Estimates, from a fitted model

ML-estimated volume per atom [Å³/atom]
AlHCl2: 20
H6S15I9N5: 24
Ba4Al2H22CO20 (P1, #1): 10.0
NiLiNaSbO4F: 11.0
Fe3Ru2C9O9: 15.7
Mg0.4Mn0.6FeH4O2F5 (Imma, #74): 10.5
CaRhAu: 19.0
Rb2KFeCl6: 29
Ba4NO10P4: 16.5
Y3S2F4: 16.7
K15AlS2I2O14: 21
MnCrAs: 14.7
CuGaBaF7: 13.1
AsVSe4: 24
AgTlNa2: 25
R-3m TlNdO2: 18.3
CrAl3Cu13S16 (P-43n, #218): 17.8
K2BrNO3: 20
AuHO2: 11.2
SnBC5Br2O5: 19.2
Ga2Ca3N4: 13.9
Ce3V4: 22
CsErCaF6: 17.9
Na2CeGe6O15: 12.8
Ba2MgAs2: 32
P21 CaTeH8C4: 11.5
Ag2Na5C6SIO5: 17.1
YbCuBr6: 30
LaK2O3: 19.1
Cs2Ca3S3.95Cr0.05O16: 16.1
Zn3Ge: 16.6
PdAlCaSr2F11: 14.0